Values estimated by a neural network

We ran ML-r²SCAN+rVV10 with HSE06 band edges on the NbN(100)/monolayer ZrS₃ contact (remark: this method failed a lab check) and found that its Schottky barrier to the conduction band is 0.16 eV.
When the Sb(0001)/monolayer BiOCl contact is calculated with ML-r²SCAN+rVV10 with HSE06 band edges (remark: this method failed a lab check), the Schottky barrier to the conduction band is -0.04 eV.
When monolayer Sb2Te3 on Td-MoTe2 is calculated with ML-r²SCAN+rVV10 with HSE06 band edges (remark: this method failed a lab check), the Schottky barrier to the conduction band is 0.32 eV.
We ran ML-r²SCAN+rVV10 with HSE06 band edges on the CoSi₂(111)/monolayer WSi₂N₄ contact (remark: this method failed a lab check) and found that its Schottky barrier to the conduction band is 1.93 eV.
When the Tl(0001)/monolayer MoS₂ contact is calculated with ML-r²SCAN+rVV10 with HSE06 band edges (remark: this method failed a lab check), the Schottky barrier to the conduction band is 0.22 eV.
When the WSi₂(110)/monolayer WSe₂ contact is calculated with ML-r²SCAN+rVV10 with HSE06 band edges (remark: this method failed a lab check), the Schottky barrier to the conduction band is 0.63 eV.
We ran ML-r²SCAN+rVV10 with HSE06 band edges on the NiSi₂(110)/monolayer GaTe contact (remark: this method failed a lab check) and found that its Schottky barrier to the conduction band is 0.86 eV.
When the IrTe₂/monolayer GaTe contact is calculated with ML-r²SCAN+rVV10 with HSE06 band edges (remark: this method failed a lab check), the Schottky barrier to the conduction band is 1.06 eV.
We ran ML-r²SCAN+rVV10 with HSE06 band edges on the Ni(111)/monolayer WSe₂ contact (remark: this method failed a lab check) and found that its Schottky barrier to the conduction band is 0.83 eV.
We ran ML-r²SCAN+rVV10 with HSE06 band edges on the CuZn(110)/monolayer MoS₂ contact (remark: this method failed a lab check) and found that its Schottky barrier to the conduction band is 0.47 eV.
We ran ML-r²SCAN+rVV10 with HSE06 band edges on monolayer GeSe on TiTe2 (remark: this method failed a lab check) and found that its Schottky barrier to the conduction band is 1.62 eV.
We ran ML-r²SCAN+rVV10 with HSE06 band edges on the As(0001)/monolayer ZrSe₃ contact (remark: this method failed a lab check) and found that its Schottky barrier to the conduction band is 0.41 eV.